Output of a DFT surrogate for materials that may not exist:

hexagonal Tl4MnOSe6 (P6_3mc, No. 186) by ML-r²SCAN and PBEsol+U → infrared intensity sum 4169 km/mol
monoclinic KNH2SeO3 (P2_1/c, No. 14) by ML-r²SCAN+rVV10 → pressure derivative of the band gap 64 meV/GPa